Cu$_3$MgYSe$_4$ (P-43m)
functional: ML-DFT (r2SCAN)
highest longitudinal piezoelectric coefficient g: 27 mV m/N

ordered AlAs$_{0.5}$Sb$_{0.5}$ (P-4m2)
functional: ML-DFT (r2SCAN)
highest longitudinal piezoelectric coefficient g: 10 mV m/N